Machine-learning estimates, not calculations

- Fm-3m PbS(110) on P21/m HfS3(001): ML-predicted r²SCAN+rVV10 work of separation 0.34 J m⁻²
- Ba3SiO5 (112) with a Ni3B (011) overlayer: ML-predicted r²SCAN+rVV10 (remark: this method failed a lab check: work of separation) work of separation 1.11 J m⁻²
- Sr4P2O (101) with a MgAg (111) overlayer: ML-predicted r²SCAN+rVV10 (remark: this method failed a lab check: work of separation) work of separation 1.28 J m⁻²
- LaH2 (110) with a ScPt3 (111) overlayer: ML-predicted r²SCAN+rVV10 work of separation 2.19 J m⁻²
- P63/mmc La(0001) on I4/m Nb21S8(110): ML-predicted r²SCAN+rVV10 work of separation 2.93 J m⁻²
- Fe (110) coating on Ca-terminated orthorhombic perovskite-type CaSnO3 (010): ML-predicted r²SCAN+rVV10 (remark: this method failed a lab check: a work of adhesion's change between two substrates) work of separation 1.18 J m⁻²
- I4/mcm Ta2Si(112) on P212121 GeF2(101): ML-predicted r²SCAN+rVV10 (remark: this method failed a lab check: work of separation) work of separation 2.46 J m⁻²
- Au (111) with a Ti6O (10-10) overlayer: ML-predicted r²SCAN+rVV10 work of separation 4.15 J m⁻²
- Sr (001) coating on SiO2 (0001) (quartz type): ML-predicted r²SCAN+rVV10 (remark: this method failed a lab check: a work of adhesion's change between two substrates) work of separation 0.32 J m⁻²
- P42/mmc PtS(101) on Pmc21 ScAlN2(010) [wurtzite (10-10)]: ML-predicted r²SCAN+rVV10 work of separation 1.68 J m⁻²
- I4/mmm Gd2BiO2(101) on Pnma ZrPtGe(001): ML-predicted r²SCAN+rVV10 work of separation 1.69 J m⁻²
- Ba2Nb5O9 (001) with a Cu (111) overlayer: ML-predicted r²SCAN+rVV10 work of separation 1.35 J m⁻²
- P-3m1 TiSe2(0001) on P-6m2 WC(11-20): ML-predicted r²SCAN+rVV10 work of separation 1.27 J m⁻²
- MnO2 (110) with a Co2Si (001) overlayer: ML-predicted r²SCAN+rVV10 (remark: this method failed a lab check: work of separation) work of separation 2.2 J m⁻²
- VFeSb (110) with a Sr2Ta2O7 (010) overlayer: ML-predicted r²SCAN+rVV10 work of separation 1.08 J m⁻²
- cubic TaN (100) with a SrGa4 (112) overlayer: ML-predicted r²SCAN+rVV10 work of separation 1.57 J m⁻²
- F-43m BeTe(110) on F-43m VFeSb(110): ML-predicted r²SCAN+rVV10 work of separation 2.11 J m⁻²
- Pnnm FeP2(001) on Pnnm FeSe2(010): ML-predicted r²SCAN+rVV10 work of separation 1.8 J m⁻²
- Pt3Ge2 (100) with a HfSi (001) overlayer: ML-predicted r²SCAN+rVV10 work of separation 3.71 J m⁻²
- cubic CdS (110) with a Ni3N (11-21) overlayer: ML-predicted r²SCAN+rVV10 (remark: this method failed a lab check: work of separation) work of separation 1.6 J m⁻²
- AlSb (111)A with a TiTc (111) overlayer: ML-predicted r²SCAN+rVV10 (remark: this method failed a lab check: work of separation) work of separation 3.85 J m⁻²
- Cmc21 MoP2(010) on P63/mmc ScTe(10-13): ML-predicted r²SCAN+rVV10 work of separation 1.92 J m⁻²
- Fd-3m YRh2(110) on Pnnm RuSb2(110): ML-predicted r²SCAN+rVV10 (remark: this method failed a lab check: work of separation) work of separation 2.74 J m⁻²
- Pm-3n Mo3Si(100) on Pm-3m Pd3Sn(100): ML-predicted r²SCAN+rVV10 work of separation 4.33 J m⁻²